Approximate values from a learned model for known or invented materials.

When rhombohedral HfMg5ScZn2Rh6 (space group R-3m, No. 166) is calculated with ML-r2SCAN meta-GGA, the heat of formation is -0.63 eV/atom.